Surrogate-model predictions

alpha-Al2O3, Li atom occupying an Al site paired with substitutional N on the O sublattice by ML-estimated HSE06 (remark: shallow levels aren't counted) -> CBM-referenced depth of ε(-2/-3) 3.64 eV
bixbyite Y2O3, B_Y-Ge_Y complex by ML-predicted HSE06 (remark: shallow levels aren't counted) -> charge transition level (+1/-1) below the conduction band minimum 2.02 eV
quartz (SiO2) [P3221], extra Na atom between lattice sites adjacent to an extra Na atom between lattice sites by ML-predicted HSE06 (remark: shallow levels aren't counted) -> depth of the +2/0 level below the CBM 2.65 eV
diamond (C), nearest-neighbor pair of interstitial manganese and a Si_C substitution by surrogate HSE06 (remark: shallow levels aren't counted) -> E_C − ε(0/-1) 0.54 eV
monoclinic HfO2 [P21/c], Fe on Hf's site next to Nb on Hf's site by surrogate HSE06 (remark: shallow levels aren't counted) -> depth of the -1/-2 level below the CBM 1.4 eV
diamond cubic silicon, pair made of a substitutional As atom and vanadium in an interstitial position by estimated HSE (remark: shallow levels aren't counted) -> donor level (+/0) below E_c 0.32 eV
rutile SnO2, Li on Sn's site next to Nb on Sn's site by estimated HSE06 (remark: shallow levels aren't counted) -> +1/0 level below the conduction band minimum 2.35 eV
3C-SiC, P substituting for Si next to a V_C vacancy by ML-estimated HSE06 (remark: shallow levels aren't counted) -> +1/0 transition level relative to the CBM (downward) 0.33 eV